Properties predicted by machine learning for possibly hypothetical materials

ML-r2SCAN+rVV10 with HSE06 band edges gives Cl-site Te (TeCl) in Cl<sub>3</sub>NbSe (No. 13) (in the growth that favours it most) (remark: further charges may be stable) a formation energy for E<sub>F</sub> in the middle of the band gap of 1.07 eV.
ML-r2SCAN with HSE06 band edges predicts that Mg-site Mn (MnMg) in MgO<sub>4</sub>Sr<sub>3</sub> (No. 65) (in the growth that favours it most) (remark: further charges may be stable) has a formation energy for E<sub>F</sub> in the middle of the band gap of -0.27 eV.
an ML model of the study of a defect (r2SCAN, against HSE06's band edges) predicts that B-site Al (AlB) in BP (boron phosphide) (No. 216) (remark: further charges may be stable) has a defect formation energy E<sub>f</sub> (E<sub>F</sub> at midgap, most favorable chemical potentials) of 2.58 eV.
ML-r2SCAN+rVV10 with HSE06 band edges gives Mg on Na's site in Na3NbSe4 (Pnma) (in the growth that favours it most) (remark: further charges may be stable) a formation energy for E<sub>F</sub> in the middle of the band gap of 0.62 eV.
ML-r2SCAN+rVV10 with HSE06 band edges predicts that In on Te's site in BiIn3Te6 (P-1) (in the growth that favours it most) (remark: further charges may be stable) has a formation energy for E<sub>F</sub> in the middle of the band gap of 1.30 eV.
an ML model of the study of a defect (r2SCAN, against HSE06's band edges) predicts that Ag-site Mn (MnAg) in Ag<sub>3</sub>Cu<sub>3</sub>P<sub>2</sub>S<sub>8</sub> (No. 1) (remark: further charges may be stable) has a defect formation energy E<sub>f</sub> (E<sub>F</sub> at midgap, most favorable chemical potentials) of 0.83 eV.
ML-r2SCAN with HSE06 band edges gives V on Nb's site in Sr2Nb2O7 (P-1) (in the growth that favours it most) (remark: further charges may be stable) a formation energy for E<sub>F</sub> in the middle of the band gap of 0.08 eV.
an ML model of the study of a defect (r2SCAN, against HSE06's band edges, with one trapped carrier's self-interaction removed) predicts that Ir-site Mg (MgIr) in IrO<sub>6</sub>Y<sub>3</sub> (No. 148) (remark: further charges may be stable) has a defect formation energy E<sub>f</sub> (E<sub>F</sub> at midgap, most favorable chemical potentials) of -1.75 eV.